These notes report only estimates from a machine-learned model of what the named methods would give, not calculations or measurements. Some random noise has been added.

Checked the estimated r2SCAN dopant segregation energy (positive if the dopant prefers the semiconductor interior to every interface site) for one Mn atom in an interstitial position at the interface that Ge(111) forms with Cr3Ge (remark: an idealized interface) and got about -3.2 eV.
The table lists the estimated r2SCAN solute segregation energy (energy with the dopant at its preferred interface site less that with it in the semiconductor) for one Ni atom in an interstitial position at the buried interface of amorphous Al2Ti2O7-covered Si(001) (remark: an idealized interface; a learned potential made the glass) as -0.47 eV.
With the estimated r2SCAN functional, the segregation energy (best interface site versus semiconductor bulk, negative values favour pile-up) for As substituting for Ge placed at the WGe2 (MoSi2 type)-on-Ge(111) interface (remark: an idealized interface) works out to about -1.1 eV.
Estimated r2SCAN predicts the segregation energy for substitutional C at the interface of Mo on Si(001) (remark: an idealized interface) to be -0.5 eV.
